Learned estimates of DFT results for possibly hypothetical materials (not calculations).

With ML-r2SCAN with HSE06 band edges, we obtain for an YIn contact to InGaP₂(001) (remark: this method failed a lab check) an n-type barrier height of 0.50 eV.
Calculations on tetragonal Nb₄Al₃Cr₈Si₃Ge₁₂Br₆ (space group I4̄m2) with ML-DFT-r2SCAN yield a shear elastic modulus of 37.8 GPa.
With ML-DFT-PBEsol, we obtain for the (0001) face of hexagonal CaV₄ZnGePdAu (space group P6̄m2) a work function of 2.74 eV.
Calculations on the (110) face of monoclinic Rb₃Bi₃As₄P₂O₂₁ (space group P2₁/c) (from the bulk band edges) with ML-r2SCAN+U yield an IP of 6.71 eV.
Calculations on triclinic PbHg₃CdMg₄Sn₃O₁₆ (space group P1̄) with ML-r2SCAN, without spin-orbit coupling, averaged at 300 K, over all directions yield an average effective mass of holes of 3.6 m0.
Calculations on the (321) face of cubic La₄CoAg (space group Pm3̄n) with ML-DFT-r2SCAN yield a work function of 2.72 eV.
With ML-HSE06 with spin-orbit coupling where it matters, averaged at 300 K, over all directions, we obtain for Mg2Zn3HgGe2Te8 (space group Pc) (carriers: holes) a direction-averaged hole mass from HSE06 of 0.49 m0.
Calculations on monoclinic Ba(IO₃)₂ (space group P2₁/c) with ML-DFT-r2SCAN yield a shear elastic modulus of 17.0 GPa.
With ML-r2SCAN with hybrid band edges, we obtain for amorphous Be1O0.61N0.26 on SiGe (remark: a learned potential made the glass; this method failed a lab check) an electron tunneling barrier of 3.06 eV.
Calculations on Y(0001) on La2SiO5(100) (X1 oxyorthosilicate structure) with ML-r2SCAN+rVV10 with HSE06 band edges yield an n-type barrier height of 1.37 eV.
Calculations on a TiSe₂ contact to 1L GaTe with ML-r2SCAN+rVV10 with HSE06 band edges (remark: this method failed a lab check) yield an n-type barrier height of 1.67 eV.
With ML-r2SCAN0, we obtain for K2ZrF6 (space group P-3m1) (remark: without LO-TO splitting) a highest optical phonon frequency at Γ of 603 cm⁻¹.